Compound; Functional; Work of separation without relaxation [J/m^2]
single-layer Bi₂Se₃ contacted by Pd (111); ML-r2SCAN+rVV10; 1.56
single-layer α-In₂Se₃ (tetrahedral In down) contacted by Sc (101̄0); ML-r2SCAN+rVV10; 6.47
monolayer Sb2Te3 on Co(0001); ML-r2SCAN+rVV10; 1.46
single-layer α-In₂Se₃ (tetrahedral In down) contacted by As (011̄2); ML-r2SCAN+rVV10; 0.28
single-layer MoSSe (Se side down) contacted by Cd (101̄0); ML-r2SCAN+rVV10; 0.43
single-layer GaS contacted by ZrSiTe; ML-r2SCAN+rVV10; 0.24
single-layer GeSe contacted by Re (0001); ML-r2SCAN+rVV10; 2.69
monolayer α-In2Se3 (tetrahedral In down) on Al(111); ML-r2SCAN+rVV10; 0.32